Estimates, from a fitted model

For each compound: ML-estimated band gap [electron-volts]; ML-estimated elastic modulus [gigapascals]; ML-estimated static dielectric constant
Eu0.9Ba2.1Ag2Ge2Se8: 2.05 44 12.4
Gd₄S₃NCl₃: 3.36 77 14.9
Li₀.₀₁Ga₁.₉₉Se₂.₉₉: 2.21 58 10.4
Ag₂HC₃N₃O₃: 4.07 18 6.7
Bi3Au2Se7Cl: 0.74 41 47.6
Na2MnGeO4: 3.28 70 7.5
Na₄MgGe₂Te₆: 1.64 29 13.3
HfEuO₃: 2.25 220 23.3